Machine-learning estimates, not calculations

1. bixbyite Y2O3, Ta_Y-Fe_i complex: ML-HSE06 binding energy (positive if they attract) (Fermi level at mid-gap) -0.3 eV
2. SnO2 in P42/mnm, Y migration by the vacancy mechanism, rutile, on Sn's site, paired with a vacancy of Sn, charge -5: estimated HSE06 activation energy for migration 2.74 eV
3. low quartz (SiO2), substitutional Li on the Si site in the first coordination shell of the O vacancy: ML-HSE06 (remark: shallow levels aren't counted) thermodynamic charge transition level (-1/-2) from the valence band 5.35 eV
4. silicon, Mn on interstitial sites carrying total charge +3: estimated HSE06 migration barrier 0.88 eV
5. cubic BN, Ti on B's site next to a vacancy of B: surrogate HSE06 binding energy at E_F = mid-gap 3.06 eV
6. wurtzite AlN, 1NN complex of the Co interstitial with the N vacancy: estimated HSE06 charge-conserving binding energy for v_N(+2) + Co_i(+2) → v_N–Co_i(+4) -1.15 eV
7. wurtzite ZnO, Cu on Zn's site next to Re on Zn's site: estimated HSE06 binding energy (positive if they attract) (Cu_Zn(0) + Re_Zn(+1) + e⁻ → Cu_Zn–Re_Zn(0)) 0.63 eV
8. zinc-blende ZnTe, vacancy-assisted La on Zn sites (with V_Zn) with charge -1: ML-predicted HSE06 migration barrier 1.66 eV